Values estimated by a neural network for real and hypothetical materials

We ran ML-HSE on BaNb2N4 in Pnma and found that its formation energy is -1.03 eV per atom.

When Cr3S4 in P63/m is calculated with ML-r2SCAN, quasi-harmonic to first order, the mean linear thermal expansion at 300 K by r2SCAN is 13.2 10⁻⁶/K.